Surrogate-model predictions for possibly hypothetical materials

V4ReMg2Ba (Pmn21, no. 31)
functional: ML-DFT-r2SCAN
estimated band gap: 0.00 eV

PtTi3O(0 0 1) (I4/mcm, no. 140)
functional: ML-RPBE
adsorption energy of O by RPBE: -2.54 eV

Bi7O5Cl11 (C2, no. 5)
functional: ML-DFT-r2SCAN
estimated band gap: 3.58 eV

AuLa3Te2 (C2/m, no. 12)
functional: ML-DFT-r2SCAN
estimated band gap: 0.00 eV

SnRh6Ta(1 1 0) (P4/mmm, no. 123)
functional: ML-DFT-r2SCAN
work function: 4.38 eV

Rb2ZrFeSi2O8 (C2/c)
functional: ML-r²SCAN+U
shear modulus: 46.8 GPa

Ga3CuO5 (P21/m, no. 11)
functional: ML-DFT-HSE06
estimated band gap: 2.19 eV

Li2NbAl (F-43m)
functional: ML-DFT-r2SCAN
shear modulus: 33.6 GPa

Ba3YP3 (P213)
functional: ML-DFT-r2SCAN
remark: without LO-TO splitting
top optical phonon: 276 cm⁻¹

TiV3(2 1 1) (Pm-3n, no. 223)
functional: ML-RPBE
adsorption energy of Cl by RPBE: -2.53 eV

fcc Re, dilute solid solution of iridium
functional: ML-DFT-r2SCAN
heat of solution from its element: -0.57 eV

LaNa3O3 (P-31m, no. 162)
functional: ML-DFT-r2SCAN
estimated band gap: 3.25 eV

junction between GaSb and In0.4375Al0.5625As0.75Sb0.25 on a (001) InP substrate
functional: ML-HSE06 with spin–orbit coupling
remark: this method failed a lab check
electron barrier from the first layer into the second: -0.25 eV

Gd3Si5/GaP (001) stack
functional: ML-r²SCAN with HSE06 band edges
remark: this method failed a lab check; 4f levels left out
electron barrier: 0.93 eV

hexagonal Li3P (10-11)/cubic AlP (110)
functional: ML-r²SCAN+rVV10 with HSE06 band edges
valence offset (film less substrate): 0.83 eV

a-SiO2-B2O3-SrO (molar ratio 57.1:14.3:28.6)
functional: ML-r²SCAN+rVV10
remark: a learned potential made the glass
formation energy: -2.98 eV/atom

TmNaS2(0001) (R-3m, no. 166)
functional: ML-DFT-r2SCAN
adsorption energy of Cl by r2SCAN: 0.13 eV

amorphous Hf54Nb33Ta13 oxide
functional: ML-r²SCAN+rVV10
remark: a learned potential made the glass
formation energy: -3.33 eV/atom

CoPt3/Si (111) stack
functional: ML-r²SCAN with HSE06 band edges
remark: this method failed a lab check
electron barrier: 0.66 eV

BL YPS4
functional: ML-r²SCAN+rVV10
remark: this method failed a lab check
work of separation: 0.217 J/m²

junction between KNbO3 and Ba0.5Pb0.5Zr0.75Ti0.25O3 on a (001) Na0.5Ag0.5SbO3 substrate
functional: an ML model of a dielectric-dependent hybrid with spin–orbit coupling
remark: this method failed a lab check
hole barrier from the first layer into the second: -0.90 eV

AlHfMn4(1 0 0) (Pmmn, no. 59)
functional: ML-RPBE
adsorption energy of H by RPBE: -0.75 eV

Mo6V15Y4La14 (P6/mmm, no. 191)
functional: ML-DFT-r2SCAN
bulk modulus: 55 GPa

ScNb2SbS11O2 (P1)
functional: ML-r²SCAN+rVV10
hole mass: 3.02 m_e